Estimated by a model fitted to DFT

4H-SiC, Ni$_{\mathrm{i}}$-v$_{\mathrm{C}}$ associate
functional: surrogate HSE06 hybrid DFT
pair binding energy for v$_{\mathrm{C}}$′′ + Ni$_{\mathrm{i}}^{×}$ ⇌ (v$_{\mathrm{C}}$-Ni$_{\mathrm{i}}$)′′ (isolated defects minus complex): 2.56 eV

monoclinic HfO2 (P21/c), F on O's site next to interstitial Be
functional: estimated HSE06 hybrid DFT
pair binding energy for neutral pair from neutral constituents (isolated defects minus complex): 0.51 eV

diamond cubic Si (Fd-3m), F$_{\mathrm{i}}$-Cl$_{\mathrm{i}}$ associate
functional: ML-estimated HSE06 hybrid DFT
pair binding energy for Cl$_{\mathrm{i}}^{•}$ + F$_{\mathrm{i}}^{•}$ ⇌ (Cl$_{\mathrm{i}}$-F$_{\mathrm{i}}$)$^{••}$ (isolated defects minus complex): 0.17 eV